Machine-learning estimates, not calculations

hafnia [#29], yttrium–vacancy complex (Y_{Hf}–V_{Hf}) by surrogate HSE06 (remark: shallow levels aren't counted) -> transition level ε(-1/-2) measured from the VBM 1.89 eV